{"compound": "monoclinic Y₄InPZn₂", "space_group": "P2/m, monoclinic", "method": "ML-r²SCAN", "plasma energy ħω_p [eV]": 2.7}
{"compound": "triclinic In₃Cu₆Ca", "space_group": "P1, triclinic", "method": "ML-r²SCAN", "plasma energy ħω_p [eV]": 4.5}
{"compound": "triclinic Sn₂Cr₁₆Ca₃K₃", "space_group": "P1, triclinic", "method": "ML-r²SCAN", "plasma energy ħω_p [eV]": 1.5}
{"compound": "hexagonal Pt₃Cr₂Zr₄", "space_group": "P6₃/m, hexagonal", "method": "ML-r²SCAN", "plasma energy ħω_p [eV]": 2.1}
{"compound": "ScRu2Sn", "space_group": "Fm-3m", "method": "ML-r²SCAN", "plasma energy ħω_p [eV]": 4.5}
{"compound": "rhombohedral Au₁₅Pt₅Ag₈Zn₈", "space_group": "R-3, rhombohedral", "method": "ML-r²SCAN", "plasma energy ħω_p [eV]": 5.5}
{"compound": "orthorhombic Zn₃Fe", "space_group": "Pmmm, orthorhombic", "method": "ML-r²SCAN", "plasma energy ħω_p [eV]": 3.9}
{"compound": "monoclinic Ta₂SbS₆", "space_group": "C2/m, monoclinic", "method": "ML-r2SCAN+rVV10", "plasma energy ħω_p [eV]": 2.4}
{"compound": "trigonal Mg₃Nb₆B₄Mo₂", "space_group": "P-3m1, trigonal", "method": "ML-r²SCAN", "plasma energy ħω_p [eV]": 3.1}
{"compound": "Al3Ga2S2", "space_group": "R-3m", "method": "ML-r²SCAN", "plasma energy ħω_p [eV]": 4.6}
{"compound": "hexagonal IrNi₃N₃", "space_group": "P6₃/m, hexagonal", "method": "ML-r²SCAN", "plasma energy ħω_p [eV]": 2.8}
{"compound": "tetragonal WPtRu₄Ni₂", "space_group": "P4/mmm, tetragonal", "method": "ML-r²SCAN", "plasma energy ħω_p [eV]": 4.8}